Approximate values: calculated results with some random noise added.

Approximate r²SCAN (Ansatz, unrelaxed) predicts the change in electron barrier height (ΔΦB,n) for Se substituting for Si in atomic layer 1 of the interface between amorphous Ti0.50Si0.50 and Si (site 1, coordinated by 2 Ti and 4 Si, sample 1) to be -0.1 eV.
The approximate HSE06+SOC prediction for the valence band offset Ev(first layer) − Ev(second layer) of Cd0.5Mg0.5Te/MgTe on CdTe(001) is about 0.40 eV.
The approximate r2SCAN number for the lowest energy found at a separation of 3.74 Å relative to the nearest-neighbor pair (charge state +1) of fluorine replacing nitrogen neighboring zinc replacing gallium (FN–ZnGa) in GaN is about 0.59 eV.
Property: work of separation; system: orthorhombic BaTiO3(100) on a cubic LiCl(100) substrate; approximate r²SCAN+rVV10 value: about 0.59 J/m².
With exchange and correlation described by approximate r²SCAN+rVV10 with HSE06 band edges, the valence band offset Ev(bottom layer) − Ev(top layer) for MoTeS/MoTe2 bilayer (remark: this method failed a lab check: barrier for holes) is about 0.9 eV.
System: scandium replacing titanium neighboring a strontium monovacancy (ScTi–VSr) in antiferrodistortive SrTiO3 (remark: sensitive to the host's soft mode; the perfect host can distort, which the reference lacks; the host may rearrange around Sc_Ti–v_Sr(0)); functional: approximate r2SCAN; ε(0/3-) − Ev: 0.05 eV.
In this work, the energy of segregation per defect for a Σ5 twist (100) grain boundary in W with N in hole 2 at the approximate r²SCAN (Ansatz, on a learned potential's structure, mesh ang: 32) level is about -3.18 eV.
With the approximate HSE06 functional, the segregation energy E_seg from the GaAs interior for the Be-for-Al or Be-for-Ga substitution at the heterointerface of Al0.25Ga0.75As on (001)-oriented GaAs (1.56 × 10¹⁴ atoms per square centimeter) works out to 0.07 eV.
The predicted conduction band offset Ec(top layer) − Ec(bottom layer) for CdBr2/PbI2 bilayer, using approximate r²SCAN+rVV10 with HSE06 band edges, is about 0.81 eV.
Next is MoSeS/WSeTe bilayer, where approximate r²SCAN+rVV10 with HSE06 band edges puts the conduction band offset Ec(top layer) − Ec(bottom layer) at -1.2 eV.
With exchange and correlation described by approximate HSE06, the conduction band offset Ec(In0.5Al0.5As) − Ec(InP) for the interface of In0.5Al0.5As grown on (001) InP is about 0.26 eV.
